Rough figures, taken from calculations and perturbed at random.

Note on Sc in place of Ga or In at the interface of In0.25Ga0.75As on GaAs(001) (0.78×10¹⁴ per cm²): bulk-to-interface segregation energy ΔE_seg (GaAs bulk reference) with approximate DFT (r2SCAN) is about -0.28 eV.
According to approximate hybrid DFT (HSE06), the bulk-to-interface segregation energy ΔE_seg (Si0.5Ge0.5 bulk reference) for B in place of Ge or Si at the interface of Si0.5Ge0.5 on Ge(001) (1.55×10¹⁴ per cm²) (remark: the alloy is an ordered stand-in) equals -0.1 eV.
The approximate DFT (r2SCAN) value of the bulk-to-interface segregation energy ΔE_seg (GaN bulk reference) for zinc sitting on aluminum or gallium sites where the Al0.25Ga0.75N layer meets the underlying GaN(0001) (2.85 x 10^14 cm^-2) is 0.0 eV.
For the bulk-to-interface segregation energy ΔE_seg (Al0.25Ga0.75As bulk reference) for Te in place of As at the interface of Al0.25Ga0.75As on GaAs(001) (1.56×10¹⁴ per cm²), the approximate hybrid DFT (HSE06) value is 0.0 eV.
Density functional theory with approximate hybrid DFT (HSE06) puts the bulk-to-interface segregation energy ΔE_seg (GaAs bulk reference) for N_As at the In0.25Ga0.75As/GaAs(001) interface (1.56 x 10^14 cm^-2) at about -0.12 eV.
In approximate hybrid DFT (HSE06), the bulk-to-interface segregation energy ΔE_seg (GaAs bulk reference) associated with Cu_i at the In0.5Ga0.5P/GaAs(001) heterointerface (1.56 x 10^14 cm^-2) is -0.07 eV.
Method: approximate DFT (r2SCAN); property: bulk-to-interface segregation energy ΔE_seg (In0.25Ga0.75As bulk reference); structure: Se in place of As at the interface of In0.25Ga0.75As on GaAs(001) (1.56×10¹⁴ per cm²); value: about 0.00 eV.
Going by approximate hybrid DFT (HSE06), the E(impurity at interface) − E(impurity in bulk Ge) for the Na interstitial at the interface between GaAs and the Ge(110) substrate (1.46 x 10^14 cm^-2) should be 0.0 eV.
